Calculated results with some random noise added

crystal & space group & case & method & remark & result \\
\hline
GeO2 & P42/mnm & +4 state of diffusing Hf interstitials, rutile & approximate HSE06 & In r2SCAN a form with the displaced host atom further from the guest, or the host further rearranged, lies up to 0.7 eV below the lowest compact form & migration barrier (along [0 0 1]) 1.93 eV \\
zinc-blende CdTe & - & +2 state of Mg interstitial & approximate HSE06 & - & kinetic barrier to long-range diffusion (in all three dimensions) 0.97 eV \\